Estimated by a model fitted to DFT

estimated r²SCAN+rVV10 run on cubic CsF(100)/hexagonal CuI(10-10) stack finished: W_sep = 0.27 J/m2
estimated r²SCAN+rVV10 run on orthorhombic Ag3PS4(010)/trigonal CaMg2As2(0001) stack finished: W_sep = 0.71 J/m2